| formula | space group | system | functional | remark | result |
|---|---|---|---|---|---|
| Bi9 Hg14 Rh9 Sn2 Sr3 | C2/m | - | ML-r2SCAN+rVV10 | - | interband ε2 (1.25 eV) 28.3 |
| nickel calcium silicide (Ni6CaSi) | P4/mmm | - | ML-DFT-r2SCAN | - | spin polarisation of current 21 % |
| lanthanum gallium silicide (La8Ga2Si) | C2/m | - | ML-DFT-r2SCAN | - | highest plasma frequency 2.38 eV |
| chromium sulfide (CrS2) | P-62c | - | ML-r2SCAN+rVV10 | - | magnetisation 0.006 T |
| Ca2Rh4GaMg3 | P-4m2 | - | ML-DFT-r2SCAN | - | least unscreened plasma energy over polarisations 3.16 eV |
| KAg2NbSe4 | Ama2 | P on Se's site | ML-r2SCAN+rVV10 with HSE06 band edges | further charges may be stable | transition level below conduction band (0/-1) 1.36 eV |
| indium lutetium chloride (InLuCl4) | Pnma | - | ML-r2SCAN+rVV10 shifted to the HSE06 gap | - | Abbe number 22.6 |
| Fe1 S4 Sb1 | C2/c | - | ML-r2SCAN+rVV10 and r2SCAN | - | hole polaron mass 1.51 m_e |
| B2 Dy1 Si3 | P6/mmm | - | ML-DFT-r2SCAN | - | interband ε2 (1.25 eV) 20.5 |
| Bi2 F12 K1 Na1 Rb4 | Cc | - | ML-r2SCAN+rVV10 shifted to the HSE06 gap | - | birefringence at long wavelengths 0.0074 |
| magnesium zinc selenide (MgZn3Se4) | Pmn21 | - | ML-DD-r2SCANH with spin-orbit coupling | - | excess of the least direct gap over the band gap by DD-r2SCANH 0.000 eV |
| ScPtCuPd2 intermetallic | P4/nmm | - | ML-DFT-r2SCAN | - | resistivity times mean free path along worst axis 19.9 ×10⁻¹⁶ Ω m² |